Estimates for ideal, clean interfaces

* P4/mbm Nb3Si2(111) on Pnnm FeP2(001): ML-predicted r²SCAN+rVV10 (remark: this method failed a lab check: work of separation) work of separation 4.15 J/m2
* scandium monosulfide (100) deposited on sodium hydride (100): ML-predicted r²SCAN+rVV10 (remark: this method failed a lab check: work of separation) work of separation 0.52 J/m2
* tantalum iridium telluride (001) deposited on zirconium monotelluride (10-10): ML-predicted r²SCAN+rVV10 work of separation 0.3 J/m2
* PtSb(10-10) deposited on rubidium fluoride (100): ML-predicted r²SCAN+rVV10 (remark: this method failed a lab check: work of separation) work of separation 0.23 J/m2
* Ca(111) on CoSi2(110) (fluorite structure): ML-predicted r²SCAN+rVV10 (remark: this method has passed no lab check, and failed one on pairs that react) work of separation 2.48 J/m2
* VIr<sub>3</sub>(110) deposited on CdZnTe<sub>2</sub>(100) [zincblende (110)]: ML-predicted r²SCAN+rVV10 (remark: this method failed a lab check: work of separation) work of separation 2.03 J/m2
* LuPd(111) deposited on barium tungstate (001): ML-predicted r²SCAN+rVV10 (remark: this method failed a lab check: work of separation) work of separation 1.24 J/m2
* PaAs(100) deposited on holmium monotelluride (100): ML-predicted r²SCAN+rVV10 work of separation 1.14 J/m2
* Pm-3m NdZn(111) on R-3c Cr2O3(0001): ML-predicted r²SCAN+rVV10 (remark: this method failed a lab check: work of separation) work of separation 3.4 J/m2
* zirconium disilicide (001) deposited on Y<sub>3</sub>TaO<sub>7</sub>(010): ML-predicted r²SCAN+rVV10 (remark: this method failed a lab check: work of separation) work of separation 1.2 J/m2
* ditungsten boride (211) deposited on cobalt monogermanide (001): ML-predicted r²SCAN+rVV10 work of separation 4.57 J/m2
* hexagonal carbon(0001) deposited on platinum monogermanide (101): ML-predicted r²SCAN+rVV10 work of separation 0.38 J/m2
* ruthenium aluminide (110)/gallium phosphate (01−12) (berlinite structure) stack: ML-predicted r²SCAN+rVV10 (remark: this method failed a lab check: a work of adhesion's change between two substrates) work of separation 1.4 J/m2
* hafnium diboride (11-20) deposited on triclinic HZO(101) [baddeleyite (-101)]: ML-predicted r²SCAN+rVV10 (remark: this method failed a lab check: work of separation) work of separation 3 J/m2
* fcc cobalt(100) deposited on barium metaniobate (010): ML-predicted r²SCAN+rVV10 (remark: this method failed a lab check: work of separation) work of separation 0.8 J/m2
* Cmcm ZrTe5(021) on F-43m CdTe(110): ML-predicted r²SCAN+rVV10 (remark: this method failed a lab check: work of separation) work of separation 0.19 J/m2
* tantalum nitride (10-11) (P-62m) deposited on titanium(III) oxide (01-12): ML-predicted r²SCAN+rVV10 work of separation 2.2 J/m2
* cobalt(0001)/silica(110) (rutile structure) stack: ML-predicted r²SCAN+rVV10 (remark: this method failed a lab check: a work of adhesion's change between two substrates) work of separation 1.16 J/m2
* tungsten disilicide (001) deposited on copper dialuminide (101): ML-predicted r²SCAN+rVV10 work of separation 2.57 J/m2
* barium zirconate (110) deposited on indium tantalate (110): ML-predicted r²SCAN+rVV10 work of separation 1.94 J/m2
* RuAl<sub>2</sub>(001) deposited on antimony selenide (100): ML-predicted r²SCAN+rVV10 work of separation 1.06 J/m2
* CuAu(101)/Ta-terminated tantalum diboride (0001) (aluminium diboride structure) stack: ML-predicted r²SCAN+rVV10 (remark: this method has passed no lab check, and failed one on pairs that react) work of separation 3.99 J/m2
* P21 Te2O5(001) on Pnma Mg2SiO4(010): ML-predicted r²SCAN+rVV10 work of separation 1 J/m2
* yttrium monoselenide (100) deposited on Cu<sub>2</sub>SiSe<sub>3</sub>(010): ML-predicted r²SCAN+rVV10 (remark: this method failed a lab check: work of separation) work of separation 1.3 J/m2
* Nb<sub>3</sub>Se<sub>4</sub>(10-10) deposited on hafnium diselenide (0001): ML-predicted r²SCAN+rVV10 (remark: this method failed a lab check: work of separation) work of separation 0.85 J/m2
* F-43m InAs(110) on Fddd InOF(101): ML-predicted r²SCAN+rVV10 work of separation 0.85 J/m2
* TmMg(100) deposited on hexagonal copper aluminum oxide (10-10): ML-predicted r²SCAN+rVV10 (remark: this method failed a lab check: work of separation) work of separation 2.19 J/m2
* P63/mcm Ti5Si3(0001) on P-3m1 Ge2Sb2Te5(0001): ML-predicted r²SCAN+rVV10 (remark: this method failed a lab check: work of separation) work of separation 2.14 J/m2
* Cu<sub>3</sub>Au(110) deposited on VTc(111): ML-predicted r²SCAN+rVV10 work of separation 4.19 J/m2
* I4/mcm CuAl2(101) on Pm-3m KMgF3(100): ML-predicted r²SCAN+rVV10 (remark: this method failed a lab check: work of separation) work of separation 0.48 J/m2
* nickel arsenide (10-11) deposited on potassium hexachloroplatinate (111): ML-predicted r²SCAN+rVV10 (remark: this method failed a lab check: work of separation) work of separation 0.9 J/m2
* barium(110)/molybdenum disilicide (101) (molybdenum disilicide structure) stack: ML-predicted r²SCAN+rVV10 (remark: this method has passed no lab check, and failed one on pairs that react) work of separation 2.05 J/m2